Predictions of a model fitted to DFT for materials that may not exist (not calculations).

Q: What does ML-r2SCAN with HSE06's shift give for melt-quenched amorphous HfTe3 (remark: a learned potential made the glass; this method failed a lab check)?
A: The estimated Tauc gap is 1.11 eV.

Q: What does ML-r2SCAN+rVV10 give for monoclinic F5H12N6SbSi2 [C2/m]?
A: The formation energy is -1.16 eV/atom.

Q: What does ML-r2SCAN meta-GGA give for the (102) surface of HfTiFe2 [P4/mmm]?
A: The work function is 4.38 eV.

Task: estimate the ML-r2SCAN meta-GGA result for the ScCu2Ga/Si (100) interface, with Cl segregation.
Answer: interface energy 0.16 J/m²

Q: What does ML-r2SCAN meta-GGA give for orthorhombic GaInPdPt8 [Immm]?
A: The shear modulus is 63 GPa.

Q: What does ML-r2SCAN+rVV10 give for the trigonal boria-structured B2O3 (01−11)–Sr (111) interface (remark: this method failed a lab check)?
A: The work of separation is 0.68 J/m².

Q: What does ML-HSE06+SOC give for the Mg0.9375Cd0.0625S–Ge0.46875Si0.53125 heterointerface, (110) orientation, at the in-plane lattice constant of Ge (remark: this method failed a lab check)?
A: The hole barrier from the first layer into the second is -2.36 eV.

Task: estimate the ML-r2SCAN, quasi-harmonic to first order result for cubic CCa3Te [Pm-3m].
Answer: mean linear thermal expansion at 300 K by r2SCAN 14.8 10⁻⁶/K

Q: What does ML-HSE06 hybrid DFT give for SrLa5Al3 [P63/mcm]?
A: The estimated band gap is 0.00 eV.

Task: estimate the ML-r2SCAN meta-GGA result for V_Se^× in monoclinic AlNaSb2Se2Sr3 [P2/m] (in the selenium-rich limit).
Answer: formation energy 5.15 eV

Q: What does ML-r2SCAN+rVV10 give for melt-quenched amorphous Si–Al–La–O–N (26.7 at.% Si, 11.1 at.% Al, 3.3 at.% La, 27.1 at.% O and 31.8 at.% N) (remark: a learned potential made the glass)?
A: The Young's modulus is 164 GPa.

Q: What does ML-r2SCAN meta-GGA give for a dilute solid solution of chromium in rhodium (Rh)?
A: The heat of solution from its element is -0.57 eV.

Q: What does ML-r2SCAN meta-GGA give for Ag2InAsS4 [I-4] (at 300 K)?
A: The isotopically pure lattice thermal conductivity is 0.47 W/(m K).

Q: What does ML-r2SCAN meta-GGA give for Ti3N2S [P63/mmc]?
A: The formation energy is -1.79 eV/atom.

Q: What does ML-r2SCAN meta-GGA give for monoclinic AcAl7GaLa7O24 [P2_1/c]?
A: The electronic permittivity is 4.24.

Q: What does ML-r2SCAN meta-GGA give for orthorhombic Ag2BiS4Sb [Imma] (remark: without LO-TO splitting)?
A: The highest zone-center phonon is 246 cm-1.

Q: What does ML-r2SCAN meta-GGA give for monoclinic CaInNbO5 [C2/c] (temp. 300 K)?
A: The isotopically pure lattice thermal conductivity is 1.95 W/(m K).

Task: estimate the ML-r2SCAN+rVV10 result for tetragonal BBe2LiS4 [I-4] (temp. 300 K).
Answer: isotopically pure lattice thermal conductivity 38 W/(m K)

Q: What does ML-r2SCAN meta-GGA give for amorphous SiO2/HfO2 with an oxide layer of 75% Cs and 25% La (remark: a learned potential made the glass; this method failed a lab check; the HfO2 is largely crystalline)?
A: The threshold shift is -1.866 V.

Task: estimate the ML-r2SCAN meta-GGA result for the (1 0 0) facet of monoclinic Au9Ba2CsGeSn2 [P2].
Answer: surface energy 0.46 J/m2

Task: estimate the ML-r2SCAN meta-GGA result for a dilute Ba solute in Pd [Fm-3m].
Answer: heat of solution from its element 0.56 eV

Q: What does ML-r2SCAN+rVV10 give for cubic Br6LiRb2Tl [Fm-3m]?
A: The electron effective mass is 0.31 m_e.

Q: What does ML-r2SCAN+U, with HSE06's ε∞ give for triclinic Li2Mn3Na2O8 [P-1]?
A: The static dielectric constant is 12.4.

Q: What does ML-r2SCAN+rVV10 give for monoclinic K2O2Po [P2_1]?
A: The formation energy is -1.35 eV/atom.